A fitted model's guesses for known or invented materials (not simulated directly)

Calculations on the (-111) surface of BaCo4InO7 [P1] with ML-r2SCAN+U yield a surface formation energy of 1.0 J/m².
Calculations on a (0001) slab of Ti₆BP₂ [P-62m] with ML-DFT (r2SCAN) yield a surface formation energy of 2.5 J/m².
With ML-DFT (r2SCAN), we obtain for a (20-1) slab of LaAg₂Sn₂ [C2/m] a surface formation energy of 0.8 J/m².
Calculations on the (201) surface of PbEr2S4 [Pnma] with ML-r2SCAN+rVV10 yield a surface formation energy of 0.8 J/m².
Calculations on a (110) slab of perovskite CdHfO₃ with ML-DFT (r2SCAN) yield a surface formation energy of 1.4 J/m².
With ML-r2SCAN+rVV10, we obtain for the (100) surface of K16La7Pu7SeS30 [P2/m] a surface formation energy of 0.5 J/m².
Calculations on the (20-1) surface of Y3(AlO3)2F3 [C2/c] with ML-DFT (r2SCAN) yield a surface formation energy of 1.1 J/m².
Calculations on a (0001) slab of Ta₄Rh₃Pd₉ [P-6m2] with ML-DFT (r2SCAN) yield a surface formation energy of 1.8 J/m².